These calculated values have been blurred a little, so none is exact.

System: the Si–Bi complex (Si_Ge–Bi_Ge) in alpha-germanium; functional: approximate DFT-r2SCAN; E(d = 4.01 Å) − E(nearest pair) for q = +1 (lowest found): about 0.07 eV.
The approximate DFT-HSE06 functional places the energy of segregation to the interface from within In0.5Ga0.5As for Al in place of Ga or In at the interface of In0.5Ga0.5As on InP(001) (1.43×10¹⁴ per cm²) at about -0.21 eV.
When Sn for Si in plane 3 (site 1, with 4 Si as neighbours) at a contact of amorphous Ti0.50Si0.50 on Si, wide sample 7 is treated with approximate r²SCAN (VASP, relaxed), the segregation energy ΔE_seg vs. bulk is 0.21 eV.
In approximate r²SCAN+rVV10 with HSE06 band edges, the VBO (Ta3N5 − AlGaN2) associated with Ta3N5(110) on an AlGaN2(100) [wurtzite (11-20)] substrate is -0.27 eV.
The metastable (2-/3-) charge transition level above the VBM obtained with approximate DFT-HSE06 for the H–C complex (H_i–C_O) in m-zirconia is 2.83 eV.
If you need the migration barrier along [0 0 1] for vacancy-assisted diffusion of substitutional Ti on Hf sites in monoclinic hafnium oxide (4- charge state), approximate DFT-HSE06 gives about 2.4 eV.
In the case of a Σ11(113) GB in Cu with two C interstitials (sites 1 and 3) in a 3× supercell, the grain boundary segregation energy per defect from approximate r²SCAN (VASP, on a learned potential's structure, coarse mesh) is about -0.30 eV.
For the (+/0) charge transition level above the VBM of the Ta–Lu complex (Ta_Hf–Lu_Hf) in m-hafnium oxide, approximate DFT-HSE06 yields -0.12 eV.
Approximate DFT-r2SCAN energy of segregation to the interface from within Al0.5Ga0.5As for an interstitial hydrogen atom at the interface of Al0.5Ga0.5As grown on (001)-oriented GaAs (1.56·10¹⁴ at./cm²): 0.06 eV.
Based on approximate DFT-r2SCAN, the metastable (3-/4-) charge transition level above the VBM for the Ga–Al complex (Ga_Hf–Al_Zr) in HZO (Pc, long-range-ordered alloy) (remark: some electrons of Al_Zr–Ga_Hf(-4) may be the host's own; the host may rearrange around Al_Zr–Ga_Hf(-4)) is estimated at 4.74 eV.
Within the approximate DFT-HSE06 approximation, the three-dimensional migration energy for vacancy-assisted diffusion of substitutional Mg on Zn sites in zinc-blende ZnSe (2- charge state) takes the value 1.1 eV.
The approximate DFT-HSE06 result for the Eb (Fermi level at the valence band maximum, energy released on pairing) of the vacancy–F complex (V_Si–F_O) in hafnon (hafnium silicate) (remark: the host may rearrange around F_O–v_Si(+2); a lower state of F_O–v_Si(+2) may be missing; F_O–v_Si can rearrange into a lower defect; v_Si(+2) can rearrange into a lower defect; the host may rearrange around v_Si(+2); v_Si can rearrange into a lower defect) is about 3.05 eV.
In the case of the Nb–Ba complex (Nb_Hf–Ba_Hf) in monoclinic hafnium oxide, the (2-/3-) charge transition level above the VBM from approximate PBE0 is about 5.4 eV.
